Estimates only: a machine-learned model predicted what each named method would give, and no value below is a calculation or measurement. Some random noise has been added.

If you need the impurity-modified work of separation for Cu3Au(111)/Co2Si-type Ni2Si(101) with 9.5 atoms of O per square nanometre between film and substrate (remark: not checked against measurements), ML-estimated r2SCAN gives 0.55 J/m².
Based on ML-estimated HSE06, the attachment energy (one extra neutral interstitial joining a neutral cluster, positive if bound) for germanium containing the Hf interstitial attached to the dopant-decorated vacancy C3V is estimated at about 6.77 eV.
We report the ML-estimated r2SCAN+rVV10 relaxed work of separation for a layer of Mg(0001) on a substrate of calcium hexaboride-type LaB6(111) with 1.2e15 Zr atoms per square centimetre sandwiched between them (remark: this method has passed no lab check, and failed one on pairs that react) as about 1.9 J/m2.
Modelling the nearest-neighbour pair of the As-on-B substitution and F on the N sublattice in cubic BN with ML-estimated HSE06, one finds that the neutral-pair binding energy (positive when the pair is more stable than its separate neutral parts) is about 1.30 eV.
In the case of a monovacancy with two Al substituted in its first shell in silicon after capturing Sc at an interstitial site (remark: all defects neutral), the incremental interstitial binding energy from ML-estimated HSE06 is 1.96 eV.
For Sn(100) in contact with wurtzite-type ZnO(10-10) across an interface containing Al at a dose of 6.0e14 cm^-2 (remark: not checked against measurements), ML-estimated r2SCAN gives the work of separation after relaxation as about 1.07 J/m2.
The ML-estimated HSE06 prediction for the binding energy (energy released when two neutral defects form a neutral pair) of a single Sc atom replacing Si directly beside Pd at an interstitial site in SiGe, ordered as zinc blende (the real alloy is random) is 2.0 eV.
Our ML-estimated HSE06 estimate of the neutral-pair binding energy (positive when the pair is more stable than its separate neutral parts) for the Ru interstitial and N substituting for O on neighbouring sites in fluorite CeO2 is 2.49 eV.
For interstitial C at the interface between amorphous Al2Hf2O7 and Si(001) (remark: an idealized interface; a learned potential made the glass), the segregation energy (best interface site versus semiconductor bulk, negative values favour pile-up) at the ML-estimated r2SCAN level of theory is about -0.20 eV.
For a dopant-vacancy complex of composition Bi2S2V in germanium (remark: all defects neutral), the ML-estimated HSE06 overall binding energy is 7.6 eV.
Turning to a vacancy decorated with one Al on adjacent substitutional sites in silicon after capturing the B interstitial, the ML-estimated HSE06 interstitial trapping energy (energy before capture minus energy after, neutral charge states throughout) amounts to about 6.3 eV.
For fluorite-type SrF2(111) coated with Fe(110), with B impurities at 4.6e14 cm⁻² at the boundary (remark: this method failed a lab check: a work of adhesion's change between two substrates), the ML-estimated r2SCAN+rVV10 relaxed interfacial work of separation is 0.44 J/m².
If ML-estimated HSE06 is used for one Sb atom in place of a host Al atom directly beside a single La atom replacing Al in AlAs (remark: all defects neutral), the resulting defect-pair binding energy is 0.5 eV.
Using ML-estimated HSE06, we find that the pairwise binding energy for the nearest-neighbour pair of La occupying one Ge site and Y on the Si sublattice in SiGe (F-43m) (remark: all defects neutral) is about 2.20 eV.
